Predictions of a model fitted to DFT for known or invented materials (not first-principles results):

According to ML-r2SCAN, orthorhombic SrNiGa2 (space group Cmmm) has a volume of 20.8 Å³ per atom.
At the ML-r2SCAN+U+rVV10 level, trigonal Rb3TlPu2Br9 (space group P-3m1) shows a volume of 40.3 Å³ per atom.